Surrogate-model predictions for real and hypothetical materials (not first-principles results):

Calculations on Sm2GeO5 [P21/c] (at 300 K) with ML-r2SCAN meta-GGA yield an isochoric heat capacity of 2.31 MJ/(m³ K). Calculations on Ba3YBiS6 [R-3c] (T/K = 300) with ML-r2SCAN+rVV10 yield an isochoric heat capacity of 1.42 MJ/(m³ K).